Estimated by a model fitted to DFT

fluorite CaF2, substitutional Be on the Ca sublattice paired with an extra, interstitial N atom / surrogate HSE06 (remark: shallow levels aren't counted) / E(+2/+1) − E_VBM 2.5 eV
θ-Al2O3, Zr_Al substitution beside a boron atom occupying an aluminum site / surrogate HSE06 (remark: shallow levels aren't counted) / transition level above valence band (+1/0) 5.16 eV
monoclinic HfO2, Sc on Hf's site next to interstitial Na / estimated HSE06 (remark: shallow levels aren't counted) / +1/0 ionization level above the VBM 0.32 eV
2H-MoS2, Be substituting for Mo and substitutional B on the Mo site side by side / ML-HSE06 (remark: shallow levels aren't counted) / 0/-1 level relative to the VBM 0.29 eV
wurtzite GaN, nearest-neighbour configuration of a vacant N site and S at a site normally held by N / surrogate HSE06 (remark: shallow levels aren't counted) / transition level above valence band (+2/+1) 2.43 eV
4H-SiC, Be_Si-K_Si pair / ML-HSE06 (remark: shallow levels aren't counted) / 0/-1 ionization level above the VBM 0.97 eV
monoclinic ZrO2 [P21/c], substitutional Mg on the Zr site directly beside the Ba-on-Zr substitution / ML-predicted HSE06 (remark: shallow levels aren't counted) / E(0/-2) − E_VBM 1.4 eV
low quartz (SiO2), Y on Si's site next to interstitial N / ML-HSE06 (remark: shallow levels aren't counted) / transition level above valence band (+1/0) 1.92 eV
β-Ga2O3, Sc atom occupying a Ga site paired with a Ga vacancy / surrogate HSE06 (remark: shallow levels aren't counted) / thermodynamic +1/0 level above the valence band 1.2 eV
wurtzite AlN [P63mc], substitutional As on the N site in the first coordination shell of one Mn atom in an interstitial position / ML-HSE06 (remark: shallow levels aren't counted) / (+1/0) level measured from the valence band maximum 3.46 eV
rock-salt MgO, O vacancy and C substituting for O side by side / ML-estimated HSE06 (remark: shallow levels aren't counted) / E(+4/+2) − E_VBM 1.58 eV
hafnon, HfSiO4, first-neighbour pair formed by Nb on the Hf sublattice and one Zr atom in place of a host Si atom / estimated HSE06 (remark: shallow levels aren't counted) / position of the +1/0 level above the VBM 3.72 eV